Machine-learning estimates, not calculations

{"formula": "rutile GeO2", "sg": "P42/mnm", "case": "Mg on Ge's site next to S on O's site", "xc": "estimated HSE06", "E_bind ((Mg(Ge)-S(O))^4+ from Mg(Ge)^0 + S(O)^4+, > 0 is attractive) [eV]": 4.85}
{"formula": "alpha-alumina", "case": "iron on the aluminum site complexed with nitrogen on the oxygen site (Fe(Al)–N(O))", "xc": "estimated HSE06", "E_bind ((Fe(Al)-N(O))^3- from Fe(Al)^2- + N(O)^1-, > 0 is attractive) [eV]": -1.04}